A fitted model's guesses

crystal	symmetry	case	functional	work function [eV]
U2Ti2C3	C2/m	(001) surface	ML-PBEsol	3.20
tetragonal NbPt₉Ga₂ (001)	P4/mmm, #123	-	ML-r2SCAN	4.71
Mn2C	Pbcn	(110) surface	ML-r2SCAN	3.71
cubic LaGePt₄ (311)	Fd-3m, #227	-	ML-PBEsol	4.09